Task: estimate the ML-DFT (r2SCAN) result for Al<sub>3</sub>Zr<sub>12</sub>Hf<sub>2</sub>Ca [P6<sub>3</sub>/m].
Answer: shear modulus G 46.0 GPa

Task: estimate the ML-DD-RSH-CAM result for a hydrogen interstitial (H<sub>i</sub>) in ordered Mg<sub>0.125</sub>Zn<sub>0.875</sub>O [P3m1] (remark: further charges may be stable).
Answer: (+1/0) level relative to the valence band maximum 4.20 eV